Machine-learning estimates, not calculations

{"formula": "monoclinic HfO2", "sg": "P21/c", "case": "As on Hf's site next to Sr on Hf's site", "xc": "surrogate HSE", "binding energy Eb (neutral defects, positive means attraction) [eV]": 3.28}
{"formula": "4H-SiC", "sg": "P63mc", "case": "F–Cl complex (F_C–Cl_Si)", "xc": "surrogate HSE", "binding energy Eb ((Cl_Si–F_C)•• formed from Cl_Si• + F_C•, positive means attraction) [eV]": 2.29}